Machine-learning estimates, not calculations

At the ML-predicted r2SCAN meta-GGA level, Nb hopping between interstitial positions in tin(II) oxide in P4/nmm, tetragonal (tetragonal, charge state +2) shows a migration barrier of 1.21 eV.

According to ML-r2SCAN meta-GGA, Fe hopping between interstitial positions in carborundum in P6₃mc, hexagonal (4H, charge state +1) has a migration barrier of 2.35 eV.